Surrogate-model predictions

compound & symmetry & case & functional & remark & result \\
\hline
α-quartz silicon dioxide & P3_221 & complex of nitrogen replacing oxygen and tellurium replacing oxygen & estimated hybrid DFT (HSE06) & shallow levels aren't counted & transition level above valence band (+2/+1) 1.16 eV \\
monoclinic zirconium oxide & - & complex of niobium replacing zirconium and chromium in an interstitial position & surrogate hybrid DFT (HSE06) & shallow levels aren't counted & transition level above valence band (+3/+2) 2.58 eV \\
β-gallia & - & complex of tungsten replacing gallium and yttrium replacing gallium & surrogate hybrid DFT (HSE06) & shallow levels aren't counted & transition level above valence band (+2/+1) 2.37 eV \\
monoclinic HfO2 & P21/c & Sr on Hf's site next to interstitial Ni & ML-predicted hybrid DFT (HSE06) & shallow levels aren't counted & transition level above valence band (0/-1) 2.76 eV \\